Surrogate-model predictions

We ran ML-estimated r2SCAN+rVV10 on the Cd(0001)/BaO-terminated BaTiO$_{3}$(001) (cubic perovskite type) interface (remark: this method failed a lab check: a work of adhesion's change between two substrates) and found that its W$_{sep}$ is 0.49 J m⁻².
When a hexagonal Ti$_{2}$GaC(0001)/hexagonal Ti$_{2}$AlN(0001) junction is calculated with ML-estimated r2SCAN+rVV10, the W$_{sep}$ is 5.04 J m⁻².
We ran ML-estimated r2SCAN+rVV10 on a hexagonal Ru(10-10)/rhombohedral LiRhO$_{2}$(10-14) junction (remark: this method failed a lab check: work of separation) and found that its W$_{sep}$ is 2.8 J m⁻².
We ran ML-estimated r2SCAN+rVV10 on a cubic GaAs(110)/tetragonal AlInP$_{2}$(112) [zincblende (110)] junction and found that its W$_{sep}$ is 1.85 J m⁻².
We ran ML-estimated r2SCAN+rVV10 on a cubic TbMg(100)/cubic ZrB$_{12}$(100) junction and found that its W$_{sep}$ is 4.08 J m⁻².
We ran ML-estimated r2SCAN+rVV10 on Pm-3m MgAu(100) on P-3m1 SrMg2Sb2(10-11) (remark: this method failed a lab check: work of separation) and found that its W$_{sep}$ is 1.14 J m⁻².
We ran ML-estimated r2SCAN+rVV10 on a cubic Cu(100)/orthorhombic FeB(110) junction and found that its W$_{sep}$ is 3 J m⁻².
When I4/mcm CoSn2(101) on P63/m Ba4Ta2O9(10-10) is calculated with ML-estimated r2SCAN+rVV10 (remark: this method failed a lab check: work of separation), the W$_{sep}$ is 0.38 J m⁻².
When P6/mmm NbAu2(10-10) on I4/mmm La2O2Te(101) is calculated with ML-estimated r2SCAN+rVV10 (remark: this method failed a lab check: work of separation), the W$_{sep}$ is 1.58 J m⁻².
We ran ML-estimated r2SCAN+rVV10 on a cubic ThP(100)/orthorhombic Mg$_{2}$SiO$_{4}$(101) junction (remark: this method failed a lab check: work of separation) and found that its W$_{sep}$ is 1.35 J m⁻².
When a trigonal PbSb$_{2}$O$_{6}$(10-11)/tetragonal Ga$_{2}$Te$_{5}$(100) junction is calculated with ML-estimated r2SCAN+rVV10, the W$_{sep}$ is 0.36 J m⁻².
When a cubic TiN(100)/hexagonal Tb(10-11) junction is calculated with ML-estimated r2SCAN+rVV10, the W$_{sep}$ is 2.16 J m⁻².
When a cubic Nb$_{3}$Pt(100)/rhombohedral NaScO$_{2}$(10-14) junction is calculated with ML-estimated r2SCAN+rVV10 (remark: this method failed a lab check: work of separation), the W$_{sep}$ is 1.31 J m⁻².
When a hexagonal TaSi$_{2}$(0001)/tetragonal BaS$_{3}$(100) junction is calculated with ML-estimated r2SCAN+rVV10 (remark: this method failed a lab check: work of separation), the W$_{sep}$ is 1.78 J m⁻².
When a tetragonal In(001)/cubic LaMg$_{3}$(100) junction is calculated with ML-estimated r2SCAN+rVV10, the W$_{sep}$ is 1.87 J m⁻².
We ran ML-estimated r2SCAN+rVV10 on I41/amd Mo2N(100) on Fm-3m VN(100) and found that its W$_{sep}$ is 3.91 J m⁻².